Predictions of a model fitted to DFT for real and hypothetical materials:

According to ML-r2SCAN with HSE06's shift, glassy C-B-Zr-N (32 at.% B, 15 at.% Zr and 12 at.% N, balance C, 2.586 g/cm3) (remark: a learned potential made the glass; this method failed a lab check) has an index of refraction at 633 nm of 2.9.

At the ML-r2SCAN with HSE06's shift level, glassy hafnium gallium aluminum oxide (Hf₀.₇₂Ga₀.₂₅Al₀.₀₃O₁.₈₆) (remark: a learned potential made the glass; this method failed a lab check) shows an index of refraction at 633 nm of 2.03.

According to ML-r2SCAN with HSE06's shift, glassy Al₂₅.₆La₁₇.₁O₄₄.₂N₁₃.₂ (remark: a learned potential made the glass; this method failed a lab check) has an index of refraction at 633 nm of 1.99.

According to ML-r2SCAN with HSE06's shift, glassy Si₃₁.₈Al₅.₂Ca₃.₂O₂₉.₉N₂₉.₉ (remark: a learned potential made the glass; this method failed a lab check) has an index of refraction at 633 nm of 1.79.

According to ML-r2SCAN with HSE06's shift, glassy Si₃₁.₂Ba₄.₃Zr₄O₃₂.₁N₂₈.₄ (remark: a learned potential made the glass; this method failed a lab check) has an index of refraction at 633 nm of 1.85.

According to ML-r2SCAN with HSE06's shift, glassy niobium hafnium oxide (Nb₀.₆₂Hf₀.₃₈O₂.₃₁) (remark: a learned potential made the glass; this method failed a lab check) has an index of refraction at 633 nm of 2.13.

According to ML-r2SCAN with HSE06's shift, glassy (Hf₀.₇₄Zr₀.₂₁Ti₀.₀₅)O₂ (remark: a learned potential made the glass; this method failed a lab check) has an index of refraction at 633 nm of 2.13.

At the ML-r2SCAN with HSE06's shift level, amorphous Sn83Hf17 oxynitride with 9% N (remark: a learned potential made the glass; this method failed a lab check) shows an index of refraction at 633 nm of 2.15.

According to ML-r2SCAN with HSE06's shift, glassy tantalum zirconium oxide (Ta₀.₆₈Zr₀.₃₂O₂.₃₄) (remark: a learned potential made the glass; this method failed a lab check) has an index of refraction at 633 nm of 2.14.

According to ML-r2SCAN with HSE06's shift, glassy Si₃₀.₈Ti₆.₈O₃₇.₅N₂₅ (remark: a learned potential made the glass; this method failed a lab check) has an index of refraction at 633 nm of 1.87.

According to ML-r2SCAN with HSE06's shift, glassy Si₂₅.₈Ga₇.₇La₅O₄₃N₁₈.₄ (remark: a learned potential made the glass; this method failed a lab check) has an index of refraction at 633 nm of 1.80.

At the ML-r2SCAN with HSE06's shift level, glassy zirconium lanthanum aluminum oxide (Zr₀.₆₂La₀.₃₃Al₀.₀₅O₁.₈₁) (remark: a learned potential made the glass; this method failed a lab check) shows an index of refraction at 633 nm of 2.11.